Properties predicted by machine learning for possibly hypothetical materials (not calculations)

- Ni4RhGa5 (P4/mmm), (1 0 5) facet: ML-r2SCAN CH3 adsorption energy using the regularized-restored SCAN (r²SCAN) functional 0.82 eV